P-6m2 TaN(11-20) on P-1 CaSi2O5(10-1) by ML-r²SCAN+rVV10 with HSE06 band edges (remark: this method failed a lab check) → n-type Schottky barrier 2.64 eV
Fm-3m Th(100) on Pmc21 AlGaN2(010) [wurtzite (10-10)] by ML-r²SCAN+rVV10 with HSE06 band edges (remark: this method failed a lab check) → n-type Schottky barrier 1.77 eV
MnGa(110) (P4/mmm)/ZnAl2O4(100) (Fd-3m) interface, lattice match 3 by ML-r²SCAN+rVV10 with HSE06 band edges (remark: this method failed a lab check) → n-type Schottky barrier 2.41 eV
Al(111) (Fm-3m)/SrTiO3(100) (Pm-3m) interface by ML-r²SCAN+rVV10 with HSE06 band edges (remark: this method failed a lab check) → n-type Schottky barrier 0.24 eV